tetragonal MgSiAs$_2$ (#122), Ni interstitial by an ML model of the study of a defect (r²SCAN, against HSE06's band edges) (remark: further charges may be stable) -> ΔE$_f$ of the defect at midgap under optimal growth conditions for its formation 1.64 eV
orthorhombic Sc$_2$S$_3$ (#70), Al substituting for Sc by an ML model of the study of a defect (r²SCAN, against HSE06's band edges, with one trapped carrier's self-interaction removed) (remark: further charges may be stable) -> ΔE$_f$ of the defect at midgap under optimal growth conditions for its formation 0.41 eV
trigonal InSc$_2$N$_3$ (#164), interstitial N, growth conditions giving the lowest defect formation energy by ML-r²SCAN with HSE06 band edges (remark: further charges may be stable) -> defect formation energy at mid-gap 4.44 eV
orthorhombic Ag$_2$SnTe$_2$Se (#36), Sb substituting for Te, growth conditions giving the lowest defect formation energy by ML-r²SCAN+rVV10 with HSE06 band edges (remark: further charges may be stable) -> defect formation energy at mid-gap 0.90 eV
rhombohedral KGdS$_2$ (#166), interstitial K, growth conditions giving the lowest defect formation energy by ML-r²SCAN+rVV10 with HSE06 band edges (remark: further charges may be stable) -> defect formation energy at mid-gap 0.88 eV
hexagonal PbSn$_3$O$_8$ (#194), H interstitial by an ML model of the study of a defect (r²SCAN, against HSE06's band edges) (remark: further charges may be stable) -> ΔE$_f$ of the defect at midgap under optimal growth conditions for its formation -0.66 eV
TlPHSe3 (C2/m), Se vacancy, in the growth that favours it most by ML-r²SCAN with HSE06 band edges (remark: further charges may be stable) -> defect formation energy at mid-gap 0.57 eV
tetragonal SmAgS$_2$ (#96), H interstitial by an ML model of the study of a defect (r²SCAN+rVV10, against HSE06's band edges) (remark: further charges may be stable) -> ΔE$_f$ of the defect at midgap under optimal growth conditions for its formation 1.63 eV
trigonal YCuTe$_2$ (#156), Pt substituting for Cu, growth conditions giving the lowest defect formation energy by ML-r²SCAN+rVV10 with HSE06 band edges (remark: further charges may be stable) -> defect formation energy at mid-gap 1.07 eV
orthorhombic BaTa$_6$O$_{16}$ (#38), Lu substituting for Ta by an ML model of the study of a defect (r²SCAN, against HSE06's band edges, with one trapped carrier's self-interaction removed) (remark: further charges may be stable) -> ΔE$_f$ of the defect at midgap under optimal growth conditions for its formation 1.29 eV
monoclinic Mg$_2$Ni$_3$O$_8$ (#12), Pd substituting for Ni by an ML model of the study of a defect (r²SCAN, against HSE06's band edges) (remark: further charges may be stable) -> ΔE$_f$ of the defect at midgap under optimal growth conditions for its formation 0.24 eV
BeCdSi2P4 (I-4), C on P's site, in the growth that favours it most by ML-r²SCAN with HSE06 band edges (remark: further charges may be stable) -> defect formation energy at mid-gap 1.73 eV
monoclinic Bi$_2$AsS$_2$ (#12), Cl substituting for S, growth conditions giving the lowest defect formation energy by ML-r²SCAN+rVV10 with HSE06 band edges (remark: further charges may be stable) -> defect formation energy at mid-gap 0.22 eV
monoclinic MoSi$_{31}$ (#8), missing Mo atom, growth conditions giving the lowest defect formation energy by ML-r²SCAN with HSE06 band edges (remark: further charges may be stable) -> defect formation energy at mid-gap 2.54 eV
rhombohedral ordered Ga$_{1.5}$Al$_{0.5}$O$_3$ (#148), F substituting for O, growth conditions giving the lowest defect formation energy by ML-r²SCAN with HSE06 band edges (remark: further charges may be stable) -> defect formation energy at mid-gap -0.37 eV
orthorhombic AlIAt (#62), Be substituting for Al by an ML model of the study of a defect (r²SCAN+rVV10, against HSE06's band edges, with one trapped carrier's self-interaction removed) (remark: further charges may be stable) -> ΔE$_f$ of the defect at midgap under optimal growth conditions for its formation 0.74 eV
K2PdS (Cmcm), interstitial S, in the growth that favours it most by ML-r²SCAN with HSE06 band edges (remark: further charges may be stable) -> defect formation energy at mid-gap 1.12 eV
Ag2Al2TeS3 (C2), interstitial H by an ML model of the study of a defect (r²SCAN, against HSE06's band edges) (remark: further charges may be stable) -> ΔE$_f$ of the defect at midgap under optimal growth conditions for its formation 1.57 eV
orthorhombic FeTe$_2$ (#58), O substituting for Te, growth conditions giving the lowest defect formation energy by ML-r²SCAN with HSE06 band edges (remark: further charges may be stable) -> defect formation energy at mid-gap 3.28 eV
Li5TaO5 (C2/m), Li vacancy, in the growth that favours it most by ML-r²SCAN with HSE06 band edges (remark: further charges may be stable) -> defect formation energy at mid-gap 0.16 eV
TiCoSb (F-43m), Fe on Co's site by an ML model of the study of a defect (r²SCAN, against HSE06's band edges) (remark: further charges may be stable) -> ΔE$_f$ of the defect at midgap under optimal growth conditions for its formation 0.27 eV
trigonal LaScMoO$_6$ (#149), interstitial La, growth conditions giving the lowest defect formation energy by ML-r²SCAN with HSE06 band edges (remark: further charges may be stable) -> defect formation energy at mid-gap 0.05 eV
InS (R3m), F on S's site, in the growth that favours it most by ML-r²SCAN+rVV10 with HSE06 band edges (remark: further charges may be stable) -> defect formation energy at mid-gap 0.94 eV
triclinic Lu$_5$GaS$_9$ (#2), Y substituting for Lu, growth conditions giving the lowest defect formation energy by ML-r²SCAN with HSE06 band edges (remark: further charges may be stable) -> defect formation energy at mid-gap 0.01 eV
rhombohedral Bi$_2$MgSe$_4$ (#166), Cl substituting for Se, growth conditions giving the lowest defect formation energy by ML-r²SCAN+rVV10 with HSE06 band edges (remark: further charges may be stable) -> defect formation energy at mid-gap 0.32 eV
K2Na3In4I9 (I4/mmm), interstitial H by an ML model of the study of a defect (r²SCAN+rVV10, against HSE06's band edges) (remark: further charges may be stable) -> ΔE$_f$ of the defect at midgap under optimal growth conditions for its formation 1.45 eV
trigonal La$_4$In$_2$Te$_9$ (#165), La on the In site, growth conditions giving the lowest defect formation energy by ML-r²SCAN with HSE06 band edges (remark: further charges may be stable) -> defect formation energy at mid-gap 0.28 eV
tetragonal Al$_2$GeSe (#122), Cr substituting for Al by an ML model of the study of a defect (r²SCAN, against HSE06's band edges) (remark: further charges may be stable) -> ΔE$_f$ of the defect at midgap under optimal growth conditions for its formation 2.01 eV
monoclinic RbAg$_3$S$_2$ (#12), Cl substituting for S, growth conditions giving the lowest defect formation energy by ML-r²SCAN with HSE06 band edges (remark: further charges may be stable) -> defect formation energy at mid-gap 0.96 eV
Zn2In2NbN5 (P1), Al on Zn's site, in the growth that favours it most by ML-r²SCAN with HSE06 band edges (remark: further charges may be stable) -> defect formation energy at mid-gap -0.42 eV
monoclinic CsTlSiSe$_3$ (#12), Si on the Cs site, growth conditions giving the lowest defect formation energy by ML-r²SCAN with HSE06 band edges (remark: further charges may be stable) -> defect formation energy at mid-gap 2.10 eV
monoclinic YIn$_3$O$_6$ (#11), interstitial In, growth conditions giving the lowest defect formation energy by ML-r²SCAN with HSE06 band edges (remark: further charges may be stable) -> defect formation energy at mid-gap 0.78 eV